Machine-learning estimates for materials that may not exist

hexagonal C (P6₃/mmc), La as a dilute alloying solute / ML-r2SCAN+rVV10 / dissolution energy from the elemental solute 6.9 eV
cubic ZnS(110)/Na₂Se(110) heterojunction / ML-r2SCAN+rVV10 with HSE06 band edges / barrier height for holes going from the film to the substrate 0.1 eV
rhombohedral Ca₄Mg₃In (R3̄m) / ML-r²SCAN / bulk elastic modulus 29 GPa
LiBiSnS4 (P21) / ML-r2SCAN+rVV10 / bulk elastic modulus 32 GPa
Hf₂Ni on a Cd₂SeTe(110) substrate / ML-r2SCAN with HSE06 band edges (remark: this method failed a lab check) / n-type Schottky barrier -0.3 eV
amorphous Si70Hf21Zr9 oxide / ML-r2SCAN with HSE06's shift (remark: a learned potential made the glass; this method failed a lab check) / predicted optical band gap (Tauc) 6.0 eV
tetragonal Y₆Mg₆TiAlPd₂ (I4/mmm) / ML-r²SCAN / ωp 2.2 eV
P63/mmc YSF(0001) on Fm-3m MgS(100) / ML-r2SCAN+rVV10 (remark: this method failed a lab check) / work of separation per unit area 0.7 J/m²
hexagonal Hf₃Cr₂Ge₃ (0001) surface (P6₃/mcm) / ML-r²SCAN / specific surface energy 1.8 J/m²
triclinic Hf₃Fe₂Mo₉Pt₁₀ (P1̄) / ML-r²SCAN / bulk elastic modulus 244 GPa
orthorhombic Sc₆FeB₂₅C₁₂ (Pmma) / ML-r²SCAN / room-temperature resistivity 32 μΩ-cm
K2PtO2 (Immm) / ML-r²SCAN / electronic part of the relative permittivity (εel) 4.0
amorphous Si39B38Ge23 oxide / ML-r2SCAN with HSE06's shift (remark: a learned potential made the glass; this method failed a lab check) / predicted optical band gap (Tauc) 6.3 eV
monoclinic Rb₃InN (C2/m), neutral N vacancy (V_N), N-rich / ML-r²SCAN / ΔEf 0.8 eV
a-SiO₂/(Sn,Ce)Ox/a-HfO₂ (Sn:Ce = 75:25 in the interlayer) / ML-r²SCAN (remark: a learned potential made the glass; this method failed a lab check; the HfO2 is largely crystalline) / change in threshold voltage -0.17 V
orthorhombic Ta₂Ti₃Nb₄Pd₆ (Cmmm) / ML-r²SCAN / predicted energy band gap 0.0 eV